# Machine-learning estimates (not simulated directly)

With ML-r2SCAN+rVV10, we obtain for non-crystalline (Ga2O3)0.436(In2O3)0.274(SnO2)0.154(ZnO)0.137 (remark: a learned potential made the glass) a formation energy E_f of -1.88 eV/atom. With ML-r2SCAN+rVV10, we obtain for amorphous La54Hf46 oxynitride with 12% N (remark: a learned potential made the glass) a formation energy E_f of -3.49 eV/atom. With ML-r2SCAN+rVV10, we obtain for non-crystalline La0.55Si0.24Zr0.21O1.07N0.437 (remark: a learned potential made the glass) a formation energy E_f of -2.97 eV/atom. With ML-r2SCAN+rVV10, we obtain for non-crystalline (Ga2O3)0.6(GeO2)0.208(ZnO)0.192 (remark: a learned potential made the glass) a formation energy E_f of -1.92 eV/atom. Calculations on non-crystalline Hf20Te80 (at.%) with ML-r2SCAN+rVV10 (remark: a learned potential made the glass) yield a formation energy E_f of -0.31 eV/atom. With ML-r2SCAN+rVV10, we obtain for non-crystalline (SiO2)0.599(B2O3)0.236(TiO2)0.127(Al2O3)0.038 (remark: a learned potential made the glass) a formation energy E_f of -2.85 eV/atom. Calculations on amorphous Al78C22 at 2.433 g/cm³ with ML-r2SCAN+rVV10 (remark: a learned potential made the glass) yield a formation energy E_f of 0.16 eV/atom. With ML-r2SCAN+rVV10, we obtain for amorphous Ta54Al24Ge22 oxide (remark: a learned potential made the glass) a formation energy E_f of -2.78 eV/atom. With ML-r2SCAN+rVV10, we obtain for non-crystalline W24Ge37Se39 (at.%) (remark: a learned potential made the glass) a formation energy E_f of -0.13 eV/atom. With ML-r2SCAN+rVV10, we obtain for non-crystalline (TiO2)0.649(Lu2O3)0.284(Nb2O5)0.068 (remark: a learned potential made the glass) a formation energy E_f of -3.49 eV/atom. With ML-r2SCAN+rVV10, we obtain for non-crystalline In24Ge17As59 (at.%) (remark: a learned potential made the glass) a formation energy E_f of -0.14 eV/atom. Calculations on non-crystalline (Y2O3)0.66(P2O5)0.34 with ML-r2SCAN+rVV10 (remark: a learned potential made the glass) yield a formation energy E_f of -3.45 eV/atom. Calculations on amorphous Ta45Hf42Zr13 oxide with ML-r2SCAN+rVV10 (remark: a learned potential made the glass) yield a formation energy E_f of -3.39 eV/atom. Calculations on amorphous In49Lu35S16 oxide with ML-r2SCAN+rVV10 (remark: a learned potential made the glass) yield a formation energy E_f of -2.54 eV/atom. With ML-r²SCAN, we obtain for a-Ca49Zr22Hf19Cu10 (at.%) (remark: a learned potential made the glass) a formation energy E_f of 0.20 eV/atom. With ML-r2SCAN+rVV10, we obtain for non-crystalline (SiO2)0.765(B2O3)0.185(Li2O)0.031(P2O5)0.019 (remark: a learned potential made the glass) a formation energy E_f of -2.81 eV/atom. With ML-r2SCAN+rVV10, we obtain for amorphous Hf69Ti25Y6 oxide (remark: a learned potential made the glass) a formation energy E_f of -3.65 eV/atom. With ML-r2SCAN+rVV10, we obtain for amorphous Ti45Sb36Ta14Zr5 oxide (remark: a learned potential made the glass) a formation energy E_f of -2.62 eV/atom. Calculations on non-crystalline (Al2O3)0.317(SiO2)0.621(B2O3)0.062 with ML-r2SCAN+rVV10 (remark: a learned potential made the glass) yield a formation energy E_f of -3.00 eV/atom. With ML-r2SCAN+rVV10, we obtain for non-crystalline (HfO2)0.639(Nb2O5)0.127(La2O3)0.078(TiO2)0.157 (remark: a learned potential made the glass) a formation energy E_f of -3.51 eV/atom. Calculations on amorphous Si66Zn18C16 oxide with ML-r2SCAN+rVV10 (remark: a learned potential made the glass) yield a formation energy E_f of -2.65 eV/atom. With ML-r2SCAN+rVV10, we obtain for amorphous Te78Si22 oxide (remark: a learned potential made the glass) a formation energy E_f of -1.47 eV/atom. With ML-r2SCAN+rVV10, we obtain for amorphous Ca48Fe45Ge7 oxide (remark: a learned potential made the glass) a formation energy E_f of -2.56 eV/atom. With ML-r2SCAN+rVV10, we obtain for amorphous Na47B41Zr12 oxide (remark: a learned potential made the glass) a formation energy E_f of -2.57 eV/atom.